Estimated by a model fitted to DFT

| Compound | Theory | Remark | Work of interfacial separation [J/m²] |
|---|---|---|---|
| Cu3Al(021) on Mg2NF(100) | surrogate r²SCAN+rVV10 | this method failed a lab check: work of separation | 1.51 |
| P63/mmc Li3P(10-10) on Fm-3m Li2Se(111) | surrogate r²SCAN+rVV10 | - | 0.74 |
| MnF2(110) on K2PdCl4(100) | surrogate r²SCAN+rVV10 | - | 0.21 |
| LaSeF(10-14) on ZnTe(100) | surrogate r²SCAN+rVV10 | - | 0.6 |